Rough figures, taken from calculations and perturbed at random.

Checked the approximate r2SCAN migration barrier (in all three dimensions) for the Re–vacancy pair moving on the Ru sublattice in ruthenium and got 2.05 eV.
For Fe migration by the interstitial mechanism in GaSb (F-43m, zinc-blende, charge +1, unpaired electrons: 3) (remark: The search reached its limit of time before it had tried every likely hop, so a lower path is likelier than usual; The lowest form's or the saddle's largest moves, in the smaller cell and then in HSE06, add up to over 0.8 Å, so HSE06's value is less sure), approximate r2SCAN gives the migration barrier (in all three dimensions) as about 0.08 eV.
For a system consisting of Cr interstitial migration in STO (I4/mcm, tetragonal, q=+2, unpaired electrons: 4) (remark: The search reached its limit of time before it had tried every likely hop, so a lower path is likelier than usual; The lowest form's or the saddle's largest moves, in the smaller cell and then in HSE06, add up to over 0.8 Å, so HSE06's value is less sure), the approximate r2SCAN migration barrier (in all three dimensions) is about 1.63 eV.
We report the approximate HSE06 migration barrier (along [1 2 -1]) for Mn interstitial migration in LAO (R-3c, rhombohedral, q=0, unpaired electrons: 1) as 2.15 eV.
The approximate HSE06 number for the migration barrier (in all three dimensions) of F interstitial migration in carbon (Fd-3m, diamond-cubic, q=+1) (remark: The program warned of excitonic_instability at the lowest form or on the highest hop, so an electronic state may not be the lowest; At the highest saddle the closed shell isn't the lowest electronic state; If the spin changes on the way, to 2 unpaired electrons, the barrier in HSE06 could be as low as 4.49 eV) is about 4.5 eV.
The approximate HSE06 number for the migration barrier (in all three dimensions) of the Fe–vacancy pair moving on the B sublattice in boron arsenide (F-43m, zinc-blende, q=-3, unpaired electrons: 1) (remark: If the spin changes on the way, to 3 unpaired electrons, the barrier in r2SCAN could be as low as 2.51 eV; In HSE06 the form with 3 unpaired electrons is 0.38 eV lower, and its own barrier is 2.86 eV; In r2SCAN, in the smaller cell, this record's own spin lies at only 2.30 eV at the highest saddle of the path with 3 unpaired electrons) is 2.96 eV.
Based on approximate HSE06, the migration barrier (in all three dimensions) for the Ge–vacancy pair moving on the In sublattice in indium phosphide (q=-2) is estimated at about 2.9 eV.
Turning to As interstitial migration in zirconium silicate (I41/amd, zircon-type, q=+3), the approximate HSE06 migration barrier (along [0 0 1]) amounts to 1.39 eV.
In the case of P migration by the interstitial mechanism in Y2O3 (Ia-3, bixbyite, charge +5) (remark: r2SCAN's barrier changed by -0.50 eV from the smaller supercell to the larger, so it may not be converged in the cell's size), the migration barrier (in all three dimensions) from approximate HSE06 is about 3.24 eV.
Approximate r2SCAN puts the migration barrier (within the (0 0 1) plane) for Hf interstitial migration in tungsten disulfide (P63/mmc, bulk 2H, q=0) (remark: In r2SCAN a form with the displaced host atom further from the guest, or the host further rearranged, lies up to 0.2 eV below the lowest compact form; If the spin changes on the way, to 2 unpaired electrons, the barrier in r2SCAN could be as low as 0.64 eV; If the spin changes on the way, to 2 unpaired electrons, the barrier in HSE06 could be as low as 0.69 eV) at 0.74 eV.
This section concerns Cr interstitial migration in hafnia (Pca21, polar orthorhombic, q=0, unpaired electrons: 2) (remark: If the spin changes on the way, to 4 unpaired electrons, the barrier in r2SCAN could be as low as 1.75 eV; If the spin changes on the way, to 4 unpaired electrons, the barrier in HSE06 could be as low as 1.60 eV), whose migration barrier (along [0 0 1]) in approximate HSE06 is 2.47 eV.
Property: migration barrier (within the (1 0 0) plane); system: F interstitial migration in hafnia (P21/c, monoclinic, q=+1) (remark: The r2SCAN search in 96 sites also met a path whose top is at only about 1.8 eV; At the highest saddle the closed shell isn't the lowest electronic state; If the spin changes on the way, to 2 unpaired electrons, the barrier in r2SCAN could be as low as 1.86 eV; If the spin changes on the way, to 2 unpaired electrons, the barrier in HSE06 could be as low as 2.31 eV); approximate r2SCAN value: 1.86 eV.
The migration barrier (in all three dimensions) that approximate HSE06 assigns to Ge interstitial migration in lithium tantalate (R3c, rhombohedral, q=+4) is 2.9 eV.
Q: What is the approximate HSE06 migration barrier (along [0 0 1]) for the Cl–vacancy pair moving on the O sublattice in germania (P3121, α-quartz, q=+3) (remark: The guest and the vacancy have formal charges of one sign, so they may repel, and be kept together only by the definition)? A: about 2.54 eV.
